Estimated by a model fitted to DFT

{"compound": "Fm-3m Pd(110) on Fm-3m PaAs(100)", "method": "ML-estimated r²SCAN+rVV10", "work of interfacial separation [J/m2]": 4.08}
{"compound": "Pnma TiB(001) on P-3m1 SrMg2N2(0001)", "method": "ML-estimated r²SCAN+rVV10", "remark": "this method failed a lab check: work of separation", "work of interfacial separation [J/m2]": 2.28}